Estimates, from a fitted model

Columns: ML-estimated in-plane lattice constant [Å]; ML-estimated bulk modulus [gigapascals]; ML-estimated Debye characteristic temperature [kelvins]; ML-estimated average atomic volume [Å³]
Sr$_{2}$CuSO$_{6}$ (space group Fm-3m) | 6.029, 91, 376, 12.59
BrAs₂O₄ (space group Fd3̄m) | 10.60, 30.8, 271, 16.46
TbCu₂SbO₆ (space group Fm3̄m) | 7.56, 141, 431, 11.78
Al4Ta2Zr (space group I4/mmm) | 6.059, 141, 424, 17.13
Ba4Mn2CoO9 (space group P321) | 8.48, 101, 339, 14.86
PrNi$_{0.79}$Bi$_{1.73}$Ce$_{0.25}$ (space group P4/nmm) | 6.082, 72, 188, 26.3
HfAsSe (space group P4/nmm) | 3.789, 111, 307, 19.70
AuSi (space group P213) | 5.027, 114, 222, 17.13